{"compound": "Zr₂Ti₂GaN₃ (zirconium titanium gallium nitride)", "space_group": "P6₃/mmc", "method": "ML-r²SCAN", "wavelength of the dip in R(λ) [nm]": 583}